Estimated by a model fitted to DFT

Within ML-predicted r²SCAN+rVV10, an Im-3m W(111)/P6_3/mmc MnAs(10-11) stack is found to have a work of separation of 3.46 J/m².
Within ML-predicted r²SCAN+rVV10, a P4_2/mnm Ti2N(111)/Pnma Ca3SiO(100) stack (remark: this method failed a lab check: work of separation) is found to have a work of separation of 1.26 J/m².